# Values estimated by a neural network for possibly hypothetical materials (not first-principles results)

compound, symmetry, functional, vibrational free energy (50 K) [meV/atom]
orthorhombic AuCsBr₄, Immm, ML-r²SCAN, 14.8
orthorhombic NiNbSi, Pnma, ML-r²SCAN, 45.9